Estimated by a model fitted to DFT

## RuAl(110) on N-ended Ta2N(11−21) (ε-Fe2N structure)
estimated r2SCAN+rVV10 results
remark: this method has passed no lab check, and failed one on pairs that react
ideal work of separation (W_sep): 3.3 J/m^2

## R-3m UO2F2(0001) on P4/mbm RbAlF4(001)
estimated r2SCAN+rVV10 results
separation work: 0.15 J/m^2

## Tl(0001) on BaO-ended BaSnO3(001) (cubic perovskite structure)
estimated r2SCAN+rVV10 results
remark: this method failed a lab check: a work of adhesion's change between two substrates
ideal work of separation (W_sep): 0.59 J/m^2

## Ca(111) on WC-ended W2C(110) (ζ-Fe2N structure)
estimated r2SCAN+rVV10 results
remark: this method has passed no lab check, and failed one on pairs that react
ideal work of separation (W_sep): 2.75 J/m^2

## MgNb2O6(100) (Pbcn) on a MnTiO3(01-12) (R-3) substrate
estimated r2SCAN+rVV10 results
separation work: 1.55 J/m^2

## MoO2(001) (P4_2/mnm) on a ZrN(100) (Fm-3m) substrate
estimated r2SCAN+rVV10 results
separation work: 2.78 J/m^2

## SrNbO3(010) (Pnma) on a TmAu(100) (Pm-3m) substrate
estimated r2SCAN+rVV10 results
separation work: 2.46 J/m^2

## Tb(10-10) (P6_3/mmc) on an Al5C3N(0001) (P6_3/mmc) substrate
estimated r2SCAN+rVV10 results
remark: this method failed a lab check: work of separation
separation work: 1.94 J/m^2

## TaB(010) (Cmcm) on an AuSn(10-10) (P6_3/mmc) substrate
estimated r2SCAN+rVV10 results
separation work: 3.25 J/m^2

## Mn2Au(110) (I4/mmm) on a Mg3Sb2(01-11) (P-3m1) substrate
estimated r2SCAN+rVV10 results
remark: this method failed a lab check: work of separation
separation work: 1.31 J/m^2

## SrTl(111) (Pm-3m) on a Cu2GeTe3(121) (Imm2) substrate
estimated r2SCAN+rVV10 results
separation work: 1.95 J/m^2

## Hf3Si2(111) (P4/mbm) on an As2Te3(100) (C2/m) substrate
estimated r2SCAN+rVV10 results
remark: this method failed a lab check: work of separation
separation work: 2.29 J/m^2